Machine-learning estimates, not calculations

- orthorhombic SrSn(001) with a cubic LaZn(100) overlayer: ML-r2SCAN+rVV10 work of separation 1.43 J/m²